Compound, Space group, Case, Method, Result
La4NiGe3, Pmm2, -, ML-r2SCAN, wavelength (dip in reflectance) 564 nm
Y3Fe4GaO12, "Cm, #8", -, ML-HSE06, electronic polarisability 29.4 Å³ per formula unit
Y5TiC6, "C2/m, #12", -, ML-r2SCAN, elastic constant (C44) 85.3 GPa
Y2Ir3PdSn4, P-4m2, -, ML-r2SCAN, plasmonic quality −ε1/ε2 at 633 nm 0.27
Si3SbAs2, I4/mmm, -, ML-r²SCAN+rVV10, volume 23.1 Å³/atom
film of Mg2NF (001) [I4_1/amd] on K2S3 (100) [Cmc2_1], -, -, ML-r²SCAN+rVV10, interface dipole -0.65 eV
Tb2SnSb3, "P-4m2, #115", -, ML-r2SCAN, interband ε2 (1.25 eV) 16.4
Sr3Nb2Cu18Sb8, R-3m, -, ML-r2SCAN, interband ε2 (2 eV) 20.2
BaRa3Sc2Ga2Se10, "Cmc2_1, #36", -, ML-r2SCAN, estimated band gap with spin-orbit coupling 1.40 eV
K3CoO4, I-42m, -, ML-r²SCAN+U shifted to the HSE06 gap, refractive index at 589 nm (along c) 1.91
NiZn7, "P-6m2, #187", -, ML-r2SCAN, plasmonic quality −ε1/ε2 at 633 nm 0.01
Na2LiGa3Mo3O15, Imma, -, ML-r2SCAN, volume 13.0 Å³/atom
YIn2Ag2Bi5, "P-3m1, #164", -, ML-r²SCAN+rVV10, transverse sound speed 1.189 km/s
ZnSnF4, P-1, "(1-10) surface, from the bulk band edges", ML-HSE06, electron affinity 2.55 eV
Mg2RuPtO6, "R-3m, #166", -, ML-r2SCAN, distance to the next valence band of its spin 0.159 eV
LaYTiO5, "Pnma, #62", -, ML-r²SCAN+rVV10 shifted to the HSE06 gap, birefringence at long wavelengths 0.030